Machine-learning estimates, not calculations

formula  symmetry  system  functional  remark  result
rock-salt MgO  -  F_O-V_Mg complex  ML-HSE06  -  binding energy (positive if they attract) (F_O(+1) + v_Mg(-1) → F_O–v_Mg(0)) 1.02 eV
m-HfO2  -  nearest-neighbor pair of a nitrogen atom at an interstitial site and a hafnium interstitial  surrogate HSE06  -  binding energy (positive if they attract) (Fermi level at the conduction band's bottom) 0.43 eV
ZrSiO4  I41/amd  P occupying one Si site as a nearest neighbour of one In atom in place of a host Si atom  ML-HSE06  -  binding energy (positive if they attract) (Fermi level at mid-gap) 0.41 eV
α-Al2O3  -  interstitial C beside Ge substituting for Al  surrogate HSE06  -  neutral-state association energy 2 eV
ZrO2  -  interstitial Sr atom in the +2 charge state, tetragonal  ML-estimated r2SCAN  -  migration enthalpy 2 eV
Hf0.5Zr0.5O2 in hafnia's polar orthorhombic form, with Hf and Zr in alternate (001) planes  -  nearest-neighbour configuration of Fe on the Zr sublattice and one F atom in place of a host O atom  ML-HSE06  shallow levels aren't counted  thermodynamic +2/+1 level above the valence band 0.7 eV
SiGe, ordered as zinc blende (the real alloy is random)  -  substitutional P on the Si site in the first coordination shell of the Li-on-Ge substitution  estimated HSE06  -  binding energy of the complex formed via Li_Ge(-2) + P_Si(+1) → Li_Ge–P_Si(-1) 1.35 eV
3C-GaP  -  nearest-neighbor pair of copper substituting for gallium and carbon on the gallium site  surrogate HSE06  -  binding energy of the complex formed via C_Ga(+1) + Cu_Ga(-2) → C_Ga–Cu_Ga(-1) 0.94 eV
wurtzite BeO  -  Li occupying one Be site as a nearest neighbour of Br at a site normally held by O  surrogate HSE06  -  binding energy for all-neutral constituents 8.58 eV
InP  F-43m  mobile interstitial Ru with charge 0, zinc-blende  surrogate HSE06  -  long-range migration barrier 1.01 eV
4H-SiC  -  interstitial Cu directly beside the Ti_Si substitutional defect  surrogate HSE06  -  charge-conserving binding energy for Ti_Si(0) + Cu_i(-1) → Ti_Si–Cu_i(-1) 0.88 eV
monoclinic Ga2O3  -  complex of Ba at a Ga site and interstitial Cu  ML-predicted HSE06  shallow levels aren't counted  energy of the +1/0 transition above the valence band top 2.28 eV